Estimated by a model fitted to DFT

Calculations on MoGe₂(001) deposited on Pd₃Sn(110) with ML-estimated r²SCAN+rVV10 yield a work of separation (WoS) of 3.25 J/m2.
Calculations on Ir(110) deposited on RuTe₂(110) with ML-estimated r²SCAN+rVV10 (remark: this method failed a lab check: work of separation) yield a work of separation (WoS) of 3.08 J/m2.
Calculations on V₃Sb(110) deposited on HfO₂(001) [Pbca] with ML-estimated r²SCAN+rVV10 (remark: this method failed a lab check: work of separation) yield a work of separation (WoS) of 3.09 J/m2.
With ML-estimated r²SCAN+rVV10, we obtain for LaTe(100) deposited on In(110) a work of separation (WoS) of 1.27 J/m2.
With ML-estimated r²SCAN+rVV10, we obtain for Pnma BiCuS2(001) on Pnma LaAsTe(001) a work of separation (WoS) of 0.67 J/m2.
With ML-estimated r²SCAN+rVV10, we obtain for Sc₄C₃(110) deposited on BaSnO₃(110) a work of separation (WoS) of 3.31 J/m2.
With ML-estimated r²SCAN+rVV10, we obtain for Ca₂Sn(001) deposited on MgNb₂O₆(110) a work of separation (WoS) of 1.92 J/m2.
Calculations on RuAl(110) on top of RhSi(110) with ML-estimated r²SCAN+rVV10 (remark: this method has passed no lab check, and failed one on pairs that react) yield an interfacial cleavage energy of 3.59 J/m2.